a-Fe₇₁B₂₆Hf₃ / ML-r2SCAN (remark: a learned potential made the glass) / density 7.7 g/cm³
amorphous Hf94Ta6 oxide / ML-r2SCAN+rVV10 (remark: a learned potential made the glass) / density 9.5 g/cm³